Machine-learning estimates, not calculations

According to ML-predicted r2SCAN+rVV10, F-43m CdTe(110) on R-3m KNdTe2(10-14) has a work of separation W_sep of 0.4 J m⁻². At the ML-predicted r2SCAN+rVV10 level, FeS₂ (100) (Pa3̄) with a Sr₂ZnN₂ (001) (I4/mmm) overlayer shows a work of separation W_sep of 0.8 J m⁻². According to ML-predicted r2SCAN+rVV10, CrB₄ (001) (Pnnm) with a Ti (101̄1) (P6₃/mmc) overlayer has a work of separation W_sep of 5.5 J m⁻². According to ML-predicted r2SCAN+rVV10, VTc (100) (Pm3̄m) with a Ti₄O₅ (100) (I4/m) overlayer has a work of separation W_sep of 4.1 J m⁻².